Surrogate-model predictions

formula & space group & system & theory & remark & result \\
\hline
beta-Ga2O3 & - & interstitial Li next to an O interstitial & surrogate HSE06 & shallow levels aren't counted & (+2/+1) level measured from the valence band maximum 0.97 eV \\
C & Fd-3m & complex of Al replacing a C atom and Pd replacing a C atom & ML-predicted HSE06 & shallow levels aren't counted & +1/0 ionization level above the VBM 1.97 eV \\
wurtzite GaN & P63mc & complex of an extra Ni atom between lattice sites and the As_N substitutional defect at nearest-neighbour separation & ML-predicted HSE06 & shallow levels aren't counted & ε(+1/0) measured down from the conduction band edge 1.31 eV \\
bixbyite Sc2O3 & - & N_O-P_O pair & ML-HSE06 & shallow levels aren't counted & +2/0 level, VBM-referenced 3.04 eV \\
ZrO2 & P42/nmc & Ta_i^+2, tetragonal & ML-r2SCAN & - & migration barrier 2.27 eV \\
alpha-Al2O3 & - & La on Al's site next to Li on Al's site & surrogate HSE06 & shallow levels aren't counted & transition level below conduction band (-1/-2) 6 eV \\
wurtzite AlN & - & nearest-neighbor pair of scandium substituting for aluminum and manganese in place of one aluminum atom & ML-predicted HSE06 & - & binding energy of the complex formed via Mn_Al(+1) + Sc_Al(0) → Mn_Al–Sc_Al(+1) 0.1 eV \\
bulk 2H-WS2 & - & one Nb atom in place of a host W atom directly beside Ga occupying one W site & estimated HSE06 & - & binding energy with the Fermi level at mid-gap -0.74 eV \\
hexagonal La2O3 & - & N_O-Li_i pair & estimated HSE06 & - & binding energy for N_O(-1) + Li_i(-1) → N_O–Li_i(-2) 0.08 eV \\
zinc-blende SiGe & - & nearest-neighbor pair of substitutional bismuth on the germanium sublattice and an arsenic atom occupying a germanium site, an ordered alloy & ML-predicted HSE06 & - & complex binding energy for total charge +2 -0.25 eV \\
4H-SiC & P63mc & gallium at a carbon site next to scandium substituting for silicon & ML-HSE06 & shallow levels aren't counted & transition level above valence band (+3/+2) 0.1 eV \\
CuAu-I ordered InGaAs2 & P-4m2 & nearest-neighbour pair of one Mn atom in an interstitial position and Al substituting for Ga, an ordered alloy & ML-estimated HSE06 & shallow levels aren't counted & position of the +1/0 level above the VBM 0.5 eV \\
zinc-blende AlAs & - & Ca_Al-O_i pair & estimated HSE06 & - & association energy for Ca_Al(-1) + O_i(0) → Ca_Al–O_i(-1) 0.29 eV \\
fluorite CeO2 & - & first-neighbour pair formed by the Ni interstitial and the C-on-O substitution & ML-estimated HSE06 & - & pair binding energy (C_O(+4) + Ni_i(+2) → C_O–Ni_i(+6)) -0.25 eV \\
TiO2 & I41/amd & Mn in interstitial configuration in the 0 charge state, anatase & estimated r2SCAN & - & long-range migration barrier 0.91 eV \\
monoclinic HfO2 & P21/c & substitutional Li on the Hf sublattice paired with W on the Hf site & ML-estimated HSE06 & shallow levels aren't counted & thermodynamic charge transition level (-2/-3) from the valence band 4.28 eV \\
Si2N2O & Cmc21 & interstitial P atoms in the +3 charge state, orthorhombic & ML-predicted HSE06 & - & energy barrier for diffusion (excluding formation) 1.4 eV \\
tetragonal GeO2 & - & Li on Ge's site next to Si on Ge's site & estimated HSE06 & shallow levels aren't counted & -1/-2 level relative to the VBM 1.46 eV \\
bulk hexagonal BN & - & complex of substitutional Cl on the N site and the Li_i defect at nearest-neighbour separation & ML-predicted HSE06 & shallow levels aren't counted & +1/-1 charge-state transition energy above the VBM 4.53 eV \\
2H-MoS2 & P63/mmc & O on S's site next to Si on Mo's site & ML-HSE06 & - & binding energy when E_F lies at mid-gap 0.24 eV \\
hafnon, HfSiO4 & - & W replacing a Hf atom beside C on the Si site & ML-predicted HSE06 & - & binding energy (positive if they attract) (C_Si(-2) + W_Hf(-3) → C_Si–W_Hf(-5)) -0.55 eV \\
zinc-blende GaSb & - & Ta on the Ga sublattice in the first coordination shell of F at a site normally held by Sb & ML-HSE06 & shallow levels aren't counted & +2/0 ionization level above the VBM 0.22 eV \\
alpha-quartz SiO2 & P3221 & Nb_Si-Na_i pair & surrogate HSE06 & - & complex binding energy with E_F at mid-gap -0.39 eV \\
silicon & - & diffusing Zr interstitials with charge +2 & ML-predicted HSE06 & - & energy barrier for diffusion (excluding formation) 1.94 eV \\